Learned estimates of DFT results for known or invented materials (not first-principles results):

1. Ge2 O6 Ti1 (Pca2_1): ML-r2SCANh (remark: without LO-TO splitting) top zone-centre optical mode 960 1/cm
2. Ge1 O6 Ru2 (P2_1): ML-r2SCANh (remark: without LO-TO splitting) top zone-centre optical mode 777 1/cm
3. O6 P1 Sb1 Sr2 (Cmc2_1): ML-DFT-r2SCAN (remark: without LO-TO splitting) top zone-centre optical mode 1064 1/cm
4. Cr5 Ga1 Se8 (C2/m): ML-r2SCAN+rVV10 (remark: without LO-TO splitting) top zone-centre optical mode 294 1/cm